{"compound": "Ba2Zn2BrF7", "space_group": "P2_1/m, no. 11", "system": "at 300 K", "method": "ML-r²SCAN+U", "tunnelling percent of conductivity": 38}
{"compound": "CuSiON", "space_group": "Pmc21", "system": "at 300 K", "method": "ML-r²SCAN", "tunnelling percent of conductivity": 1}
{"compound": "C3S2", "space_group": "Cmce", "system": "at 300 K", "method": "ML-r²SCAN", "tunnelling percent of conductivity": 5}
{"compound": "La3CuSiS7", "space_group": "P6_3, no. 173", "system": "at 300 K", "method": "ML-r²SCAN+rVV10", "tunnelling percent of conductivity": 7}
{"compound": "ZnCr2Mo2S12O18", "space_group": "C2/m", "system": "at 300 K", "method": "ML-r²SCAN+U", "tunnelling percent of conductivity": 12}
{"compound": "LiCd2InSe4", "space_group": "Cm", "system": "at 300 K", "method": "ML-r²SCAN+rVV10", "tunnelling percent of conductivity": 3}
{"compound": "ordered AlSb0.5As0.5", "space_group": "I-42d, no. 122", "system": "at 300 K", "method": "ML-r²SCAN+rVV10", "tunnelling percent of conductivity": 0}
{"compound": "Sc4N2SeS2", "space_group": "C2/m, no. 12", "system": "at 300 K", "method": "ML-r²SCAN", "tunnelling percent of conductivity": 2}
{"compound": "Tb2Ba(SO4)2(TeO3)2", "space_group": "P-1, no. 2", "system": "at 300 K", "method": "ML-r²SCAN", "tunnelling percent of conductivity": 25}
{"compound": "ordered GaSb0.5P0.5", "space_group": "P-4m2, no. 115", "system": "at 300 K", "method": "ML-r²SCAN+rVV10", "tunnelling percent of conductivity": 0}
{"compound": "Sc3MgO7", "space_group": "P2_1, no. 4", "system": "at 300 K", "method": "ML-r²SCAN+U", "tunnelling percent of conductivity": 12}
{"compound": "La2GeO4Se", "space_group": "Pbcm, no. 57", "system": "at 300 K", "method": "ML-r²SCAN", "tunnelling percent of conductivity": 14}
{"compound": "InPO4", "space_group": "Pnma, no. 62", "system": "at 300 K", "method": "ML-r²SCAN", "tunnelling percent of conductivity": 7}
{"compound": "Se2C", "space_group": "Fm-3m, no. 225", "system": "at 300 K", "method": "ML-r²SCAN", "tunnelling percent of conductivity": 6}
{"compound": "Ba4NbCo4P9O35", "space_group": "I-42m, no. 121", "system": "at 300 K", "method": "ML-r²SCAN+U", "tunnelling percent of conductivity": 29}
{"compound": "VP2O7", "space_group": "P2_1, no. 4", "system": "at 300 K", "method": "ML-r²SCAN+U", "tunnelling percent of conductivity": 12}
{"compound": "Zr2PInS4", "space_group": "I-4, no. 82", "system": "at 300 K", "method": "ML-r²SCAN", "tunnelling percent of conductivity": 5}
{"compound": "Cs3NaAs3P9Ru8O48", "space_group": "Cm, no. 8", "system": "at 300 K", "method": "ML-r²SCAN", "tunnelling percent of conductivity": 20}
{"compound": "K2CsRhH6", "space_group": "P-3m1, no. 164", "system": "at 300 K", "method": "ML-r²SCAN", "tunnelling percent of conductivity": 7}
{"compound": "Ba3VSe4", "space_group": "P-43m, no. 215", "system": "at 300 K", "method": "ML-r²SCAN", "tunnelling percent of conductivity": 10}
{"compound": "Ba5Sc2Sb2TeO15", "space_group": "P21", "system": "at 300 K", "method": "ML-r²SCAN", "tunnelling percent of conductivity": 31}
{"compound": "C6H12BO4N2Br", "space_group": "P1, no. 1", "system": "at 300 K", "method": "ML-r²SCAN", "tunnelling percent of conductivity": 20}
{"compound": "RbTmTe2", "space_group": "R-3m", "system": "at 300 K", "method": "ML-r²SCAN+rVV10", "tunnelling percent of conductivity": 3}
{"compound": "BaTaPO6", "space_group": "P-31c", "system": "at 300 K", "method": "ML-r²SCAN", "tunnelling percent of conductivity": 9}